Machine-learning estimates, not calculations

film of CeO2 (111) (Fm-3m) on Y2Ti2O7 (110) (Fd-3m) by ML-r²SCAN+rVV10 => work of separation 0.9 J/m²
film of TiH2 (101) (I4/mmm) on TaC (100) (Fm-3m) by ML-r²SCAN+rVV10 => work of separation 2 J/m²
film of SrNb4O6 (001) (P4/mmm) on ZnTe (110) (F-43m) by ML-r²SCAN+rVV10 (remark: this method failed a lab check: work of separation) => work of separation 0.7 J/m²
film of Cr (100) (Im-3m) on VIr3 (100) (Pm-3m) by ML-r²SCAN+rVV10 => work of separation 4.8 J/m²
film of Ir2Si (100) (Pnma) on NbGa3 (001) (I4/mmm) by ML-r²SCAN+rVV10 => work of separation 4.6 J/m²
Fm-3m Ni(111) on P-62m Pd2Si(0001) by ML-r²SCAN+rVV10 => work of separation 3.8 J/m²
film of C (0001) (P63/mmc) on Y5Si3 (0001) (P63/mcm) by ML-r²SCAN+rVV10 => work of separation 1 J/m²
film of ZrW2 (110) (Fd-3m) on LaMg3 (100) (Fm-3m) by ML-r²SCAN+rVV10 => work of separation 3.1 J/m²
film of Ca2Ta2O7 (110) (Fd-3m) on Sr3BiN (110) (Pm-3m) by ML-r²SCAN+rVV10 => work of separation 1 J/m²